# Output of a DFT surrogate (not first-principles results)

ML-r2SCAN shifted to the HSE06 gap with spin–orbit coupling gives triclinic AlBaNaF6 in P-1, #2 a zero-frequency electronic refractive index of 1.449. ML-r2SCAN shifted to the HSE06 gap gives monoclinic CuAs2O6 in C2/m, #12 a zero-frequency electronic refractive index of 1.94. ML-r2SCAN shifted to the HSE06 gap gives rhombohedral AuFO3 in R-3c, #167 a zero-frequency electronic refractive index of 2.78. ML-r2SCAN+rVV10 shifted to the HSE06 gap gives orthorhombic HfNa2O3 in Cmcm, #63 a zero-frequency electronic refractive index of 1.72. ML-r2SCAN+rVV10 shifted to the HSE06 gap predicts that triclinic LiCs2SbS4 in P-1, #2 has a zero-frequency electronic refractive index of 2.01. ML-r2SCAN+U shifted to the HSE06 gap predicts that DyNbTeO6 in P-31c has a zero-frequency electronic refractive index of 2.26. ML-r2SCAN shifted to the HSE06 gap predicts that monoclinic SnMgAg2F6 in C2/m, #12 has a zero-frequency electronic refractive index of 1.81. ML-r2SCAN shifted to the HSE06 gap gives orthorhombic SnIrCuS4 in Imma, #74 a zero-frequency electronic refractive index of 3.11. ML-r2SCAN+rVV10 shifted to the HSE06 gap predicts that monoclinic US2Cl2 in C2/m, #12 has a zero-frequency electronic refractive index of 2.11. ML-r2SCAN+U shifted to the HSE06 gap gives Ca3VF6 in P21/c a zero-frequency electronic refractive index of 1.540. ML-r2SCAN shifted to the HSE06 gap gives Sr5Al2F16 in P1 a zero-frequency electronic refractive index of 1.463. ML-r2SCAN shifted to the HSE06 gap predicts that monoclinic BiCuLaSrO5 in Cc, #9 has a zero-frequency electronic refractive index of 2.30. ML-r2SCAN+rVV10 shifted to the HSE06 gap gives Tl2NaIrBr6 in P-3m1 a zero-frequency electronic refractive index of 2.09. ML-r2SCAN shifted to the HSE06 gap predicts that trigonal VCaTeO6 in P312, #149 has a zero-frequency electronic refractive index of 1.98. ML-r2SCAN+rVV10 shifted to the HSE06 gap predicts that trigonal Cd2NaCsAs2 in P-3m1, #164 has a zero-frequency electronic refractive index of 3.25. ML-r2SCAN+U shifted to the HSE06 gap gives VOF2 in P1 a zero-frequency electronic refractive index of 1.96. ML-r2SCAN shifted to the HSE06 gap gives triclinic BiAg3Al4S6O27 in P-1, #2 a zero-frequency electronic refractive index of 1.71. ML-r2SCAN shifted to the HSE06 gap with spin–orbit coupling gives orthorhombic HfPdPr2O7 in Imma, #74 a zero-frequency electronic refractive index of 2.34. ML-r2SCAN+rVV10 shifted to the HSE06 gap gives tetragonal LaYO2I2 in P4mm, #99 a zero-frequency electronic refractive index of 2.11. ML-r2SCAN shifted to the HSE06 gap with spin–orbit coupling predicts that monoclinic RhInF6 in C2/m, #12 has a zero-frequency electronic refractive index of 1.64. ML-r2SCAN+rVV10 shifted to the HSE06 gap gives triclinic C8H8Ag2N4O5S in P-1, #2 a zero-frequency electronic refractive index of 1.89. ML-r2SCAN shifted to the HSE06 gap with spin–orbit coupling predicts that monoclinic BiAcK2Se4 in P2/m, #10 has a zero-frequency electronic refractive index of 2.64. ML-r2SCAN+rVV10 shifted to the HSE06 gap predicts that Li3In4Te4As3 in P-3c1 has a zero-frequency electronic refractive index of 3.04. ML-r2SCAN+U shifted to the HSE06 gap predicts that triclinic Mn3Sb5O9I3 in P-1, #2 has a zero-frequency electronic refractive index of 2.17.